To the reader: each result here is what a machine-learned model estimates the named functional would give, not a calculation or measurement. Some random noise has been added.

With the ML-predicted DFT-HSE06 functional, the binding energy (positive if they attract) (between neutral defects) for a S_C-Zn_Si pair in 3C-silicon carbide (#216) works out to 4.2 eV.
The predicted pairing energy (neutral defects, energy released on pairing) for Ag on Hf's site next to interstitial F in HfSiO4 (I41/amd), using ML-predicted DFT-HSE06, is about 1.3 eV.
For reference, the ML-predicted DFT-HSE06 binding energy (positive if they attract) (between neutral defects) for Br on O's site next to Te on O's site in cubic Sc2O3 (Ia-3) is -0.10 eV.
What does ML-predicted DFT-HSE06 give for the binding energy (positive if they attract) (between neutral defects) of the As–Pd complex ($\mathrm{As_{O}}$–$\mathrm{Pd_{i}}$) in C-type Y$_2$O$_3$? 4.4 eV.
For a complex of a Zr-site vacancy and a Pt interstitial defect in hafnium zirconium oxide (HfZrO4) (Pc, ordered alloy structure), ML-predicted DFT-HSE06 gives the binding energy (positive if they attract) (between neutral defects) as 9.77 eV.
Entry for the chlorine adatom next to one niobium atom in place of a host Te atom in 1L-MoTe₂: ML-predicted DFT-HSE06 defect binding energy (pair and separate parts all uncharged, positive means bound) = about 2.97 eV.
Checked the ML-predicted DFT-HSE06 pair binding energy (energy of the isolated neutral defects minus that of the neutral pair) for the nearest-neighbour pair of an adsorbed lithium atom and bromine substituting for Se in 1L-MoSe₂ and got 1.1 eV.
In ML-predicted DFT-HSE06, the binding energy of the complex for neutral defects (positive = bound) associated with Au on Y's site next to interstitial F in cubic Y2O3 (Ia-3) is about 0.7 eV.
The Eb for neutral pair from neutral constituents (positive = bound) for a complex of Bi on the N site and Bi on the N site in boron nitride (#216), according to ML-predicted DFT-HSE06, is 0.97 eV.
The ML-predicted DFT-HSE06 data give the binding energy of the complex (neutral pair from neutral constituents, energy released on pairing) for the As(Te)-Ni(i) complex in cubic ZnTe as about 1.56 eV.
[ML-predicted DFT-HSE06] The E<sub>bind</sub> (neutral defects, positive means attraction) for Sb on Se's site next to interstitial Ti in 2H-WSe2 (P63/mmc) is about 1.4 eV.
The ML-predicted DFT-HSE06 prediction for the binding energy (positive if they attract) (between neutral defects) of an O–Cu defect pair (O_C–Cu_i) in 3C-silicon carbide (F-43m, #216) is 0.8 eV.
For As at the Si position paired with Cd at the Si position in tetragonal HfO4Si (I4_1/amd), the ML-predicted DFT-HSE06 binding energy of the complex (energy cost of separating the pair) for neutral defects is 5.46 eV.
The predicted pair binding energy (> 0 is attractive) for neutral defects for a pair made of W on the In site and interstitial Ta in CuAu-I ordered In0.5Ga0.5As (No. 115, ordered alloy), using ML-predicted DFT-HSE06, is about 1.70 eV.
Evaluating the association energy (neutral pair from neutral constituents, energy released on pairing) for the complex formed by As substituting for Al and a Co interstitial defect in alpha-aluminium oxide with ML-predicted DFT-HSE06 gives 2.04 eV.
Question: For the complex formed by Sc on the B site and a vacant B site in zinc-blende BAs, what is the binding energy E_b for neutral defects (energy released on pairing) in ML-predicted DFT-HSE06? Answer: about 2.5 eV.
